(100)-oriented BaSb2S4 surface in Cc; ML-r2SCAN+rVV10; E_vac − E_VBM 5.26 eV
(106)-oriented RbCu(OH)4 surface in Amm2; ML-r2SCAN; E_vac − E_VBM 4.65 eV
(010)-oriented Ca4SnSe5 surface in C2/m; ML-r2SCAN; E_vac − E_VBM 4.57 eV
(011)-oriented LaB2O4Br surface in P-1; ML-r2SCAN; E_vac − E_VBM 7.19 eV
Ga2GeS in I-42d, (101) surface; ML-r2SCAN+rVV10; E_vac − E_VBM 5.01 eV
(201)-oriented Nd(OH)2Cl surface in C2; ML-r2SCAN (remark: 4f levels left out); E_vac − E_VBM 6.65 eV
(010)-oriented Li5BiO5 surface in C2/m; ML-r2SCAN; E_vac − E_VBM 5.79 eV
(120)-oriented Ba2SrAl6S12 surface in Cm; ML-r2SCAN; E_vac − E_VBM 5.70 eV
(102)-oriented InAl2Sb3 surface in Amm2; ML-r2SCAN+rVV10; E_vac − E_VBM 5.01 eV
(331)-oriented LaPtNbO6 surface in F-43m; ML-r2SCAN+rVV10; E_vac − E_VBM 5.49 eV
(100)-oriented Ca4ScInAl2O10 surface in P2_1/c; ML-r2SCAN; E_vac − E_VBM 6.04 eV
(111)-oriented Rb2Te surface in Fm-3m; ML-r2SCAN+rVV10; E_vac − E_VBM 3.44 eV
(001)-oriented ScAlO3 surface in C2/m; ML-r2SCAN; E_vac − E_VBM 6.80 eV
C29H28O4 in I-4, (101) surface; ML-r2SCAN; E_vac − E_VBM 5.56 eV
(010)-oriented SrPb2O3 surface in Pnma; ML-r2SCAN+rVV10; E_vac − E_VBM 4.84 eV
(111)-oriented SrMgI4 surface in P2_1/c; ML-r2SCAN+rVV10; E_vac − E_VBM 6.58 eV